Machine-learning estimates, not calculations

Crystal & Method & Remark & Work of separation (WoS) [J m-2] \\
\hline
MoSi$_{2}$(101)/Y$_{2}$GeO$_{5}$(20$\bar{1}$) & surrogate r²SCAN+rVV10 & this method failed a lab check: work of separation & 1.36 \\